## TiNi6Al5 (Immm)
ML-r²SCAN results
spin polarisation of current: 3 %